Calculated results with some random noise added

Q: What does approximate HSE06 give for the first-neighbour pair formed by substitutional Ge on the Si site and the O interstitial in alpha-quartz SiO2 (space group P3221)?
A: The defect-pair binding energy for Ge_Si(0) + O_i(+1) → Ge_Si–O_i(+1) is 0.19 eV.

Q: What does approximate HSE06 give for a nearest-neighbor pair of Zr in place of one Hf atom and substitutional Al on the Hf sublattice in monoclinic HfO2 (space group P21/c)?
A: The association energy for Al_Hf(-1) + Zr_Hf(0) → Al_Hf–Zr_Hf(-1) is 0.21 eV.